Estimates for ideal, clean interfaces

When P2₁/m MoTe₂ (001) grown on P2₁/m TaSe₃ (001) is calculated with surrogate r2SCAN+rVV10, the work of separation (WoS) is 0.3 J/m^2.

We ran surrogate r2SCAN+rVV10 on R-3c AlF₃ (10-14) grown on P6₃/m Si₃N₄ (10-10) and found that its work of separation (WoS) is 0.95 J/m^2.

When Fm-3m CaS(100) on Cmcm InI(111) is calculated with surrogate r2SCAN+rVV10, the work of separation (WoS) is 0.44 J/m^2.

We ran surrogate r2SCAN+rVV10 on Amm2 BaTiO₃ (100) grown on I4/mmm Ca₄P₂O (001) and found that its work of separation (WoS) is 1.6 J/m^2.

We ran surrogate r2SCAN+rVV10 on the LaAlO₃ (11−20)–Zr (0001) interface (remark: this method failed a lab check: a work of adhesion's change between two substrates) and found that its interfacial cleavage energy is 2.29 J/m^2.

We ran surrogate r2SCAN+rVV10 on R32 Ni3Se2(11-20) on F-43m SiC(111)A (remark: this method failed a lab check: work of separation) and found that its work of separation (WoS) is 3.67 J/m^2.

When P63/mmc Cr2AlC(0001) on Pnma Ir2Si(100) is calculated with surrogate r2SCAN+rVV10, the work of separation (WoS) is 5.13 J/m^2.

When Im-3m Li (100) grown on P4/nmm BaHI (001) is calculated with surrogate r2SCAN+rVV10 (remark: this method failed a lab check: work of separation), the work of separation (WoS) is 0.24 J/m^2.

When Im-3m Nb (110) grown on P-3m1 CaMg₂Sb₂ (0001) is calculated with surrogate r2SCAN+rVV10 (remark: this method failed a lab check: work of separation), the work of separation (WoS) is 1.58 J/m^2.

We ran surrogate r2SCAN+rVV10 on the Ni₂Si (100)–Os (0001) interface (remark: this method has passed no lab check, and failed one on pairs that react) and found that its interfacial cleavage energy is 4.42 J/m^2.

When P6₃/mmc Pt₂B (0001) grown on Fm-3m Xe (110) is calculated with surrogate r2SCAN+rVV10 (remark: this method failed a lab check: work of separation), the work of separation (WoS) is 0.34 J/m^2.

When I4/mmm HfH₂ (112) grown on P6₃/mmc La (0001) is calculated with surrogate r2SCAN+rVV10, the work of separation (WoS) is 2.37 J/m^2.